Q: What does ML-DFT (r2SCAN) give for an amorphous SiO$_2$/HfO$_2$ gate stack with 50% Ag–50% Dy oxide dipole layer (remark: a learned potential made the glass; this method failed a lab check; the HfO2 is largely crystalline)?
A: The V$_t$ shift is -0.835 V.